Machine-learning estimates, not calculations

We ran ML-predicted HSE06 hybrid DFT on the Be-Li pair (Be_C–Li_i) in diamond (carbon) (remark: shallow levels aren't counted) and found that its (1-/0) thermodynamic transition level above the valence band edge is 1.23 eV.

We ran ML-HSE06 hybrid DFT on Mo on Ga's site next to Sn on Ga's site in β-Ga2O3 (space group C2/m) and found that its association energy ((Mo_Ga–Sn_Ga)^{••} from Mo_Ga^{•} + Sn_Ga^{•}, energy cost of separating the pair) is -0.37 eV.

When Ta interstitial migration in rhombohedral yttrium oxyfluoride (charge state +3) is calculated with ML-predicted r2SCAN meta-GGA, the migration barrier is 2.05 eV.

We ran estimated HSE06 hybrid DFT on the Be-W pair (Be_Ga–W_Ga) in gallium arsenide and found that its association energy ((Be_Ga–W_Ga)^{•} from Be_Ga′ + W_Ga^{••}, energy cost of separating the pair) is 0.49 eV.

When Lu on Zr's site next to Sc on Si's site in ZrSiO4 (space group I41/amd) is calculated with ML-predicted HSE06 hybrid DFT, the association energy (neutral pair from neutral constituents, energy cost of separating the pair) is 0.52 eV.

When the Zr-K pair (Zr_Hf–K_i) in baddeleyite-type hafnium oxide is calculated with surrogate HSE06 hybrid DFT (remark: shallow levels aren't counted), the (0/1+) thermodynamic transition level above the valence band edge is 5.25 eV.

We ran surrogate HSE06 hybrid DFT on the In-Zn pair (In_Mo–Zn_Mo) in 2H-molybdenum disulfide and found that its association energy (Fermi level at the valence band maximum, energy cost of separating the pair) is 0.48 eV.

We ran ML-estimated HSE06 hybrid DFT on the As-Si pair (As_Zr–Si_Zr) in m-zirconia (remark: shallow levels aren't counted) and found that its (1-/1+) thermodynamic transition level above the valence band edge is 3.22 eV.

When Sn on Ga's site next to Ta on Zn's site in InGaZnO4 (space group P2/m) (an ordered alloy) is calculated with estimated HSE06 hybrid DFT (remark: shallow levels aren't counted), the (3+/4+) thermodynamic transition level below the conduction band edge is 0.85 eV.

We ran ML-HSE06 hybrid DFT on the In-C pair (In_Ge–C_i) in germanium and found that its association energy ((In_Ge–C_i)^{×} from In_Ge′ + C_i^{•}, energy cost of separating the pair) is 0.76 eV.

When S on O's site next to interstitial O in α-Al2O3 (space group R-3c) is calculated with estimated HSE06 hybrid DFT, the association energy ((S_O–O_i)^{••} from S_O^{••} + O_i^{×}, energy cost of separating the pair) is 2.25 eV.

When the Mo-Ti pair (Mo_W–Ti_W) in 2H-tungsten disulfide (space group P6_3/mmc, no. 194) is calculated with ML-HSE06 hybrid DFT, the association energy (Fermi level at the conduction band minimum, energy cost of separating the pair) is -0.19 eV.

We ran surrogate r2SCAN meta-GGA on Zn interstitial migration in ordered zinc-blende Si0.5Ge0.5 (charge state +1) and found that its migration barrier is 0.5 eV.

When Ba on Mg's site next to Sr on Mg's site in MgO (space group Fm-3m) is calculated with ML-predicted HSE06 hybrid DFT (remark: shallow levels aren't counted), the (0/1+) thermodynamic transition level above the valence band edge is 0.6 eV.

When diffusion of Zn-site Fe via Zn vacancies in zinc selenide (charge state -2) is calculated with ML-predicted r2SCAN meta-GGA, the migration barrier is 1.34 eV.

When the C-Mn pair (C_N–Mn_i) in β-silicon nitride is calculated with ML-estimated HSE06 hybrid DFT, the association energy ((C_N–Mn_i)′ from C_N′ + Mn_i^{×}, energy cost of separating the pair) is 0.38 eV.